Rough figures, taken from calculations and perturbed at random

SrTiO3 in I4/mcm, +5 state of Ta interstitial, tetragonal by approximate HSE06 → rate-limiting migration barrier (in all three dimensions) 3.56 eV
monoclinic HfO2, complex of a N atom occupying an O site and Sc substituting for Hf by approximate HSE06 (remark: N_O–Sc_Hf(+4) has rearranged away from the named sites; the host may rearrange around N_O(+6); N_O(+6) may not be converged; the host may rearrange around Sc_Hf(+1)) → binding energy with the Fermi level at the host's own trapped hole's level 0.86 eV
β-Ga2O3, Be on Ga's site next to interstitial H by approximate HSE06 → +1/0 ionization level above the VBM -0.08 eV
wurtzite GaN, V_N defect as a nearest neighbour of a vacancy left by a missing Ga atom by approximate HSE06 → binding energy (positive if they attract) (v_Ga(0) + v_N(+1) → v_Ga–v_N(+1)) 2.01 eV
anatase TiO2, F replacing an O atom next to a V_Ti vacancy by approximate HSE06 (remark: the host may rearrange around F_O–v_Ti(0); the host may rearrange around v_Ti(0)) → binding energy (positive if they attract) (between neutral defects) 2.03 eV
AlAs, P on interstitial sites in the -1 charge state, zinc-blende by approximate r2SCAN → migration barrier (in all three dimensions) 0.91 eV
MgO in Fm-3m, mobile interstitial Ga in the +1 charge state, rock-salt by approximate r2SCAN → rate-limiting migration barrier (in all three dimensions) 1.39 eV
wurtzite AlN, O on N's site next to Si on Al's site by approximate HSE06 (remark: at or just beyond a band edge in HSE06) → transition level above valence band (-1/-2) 5.83 eV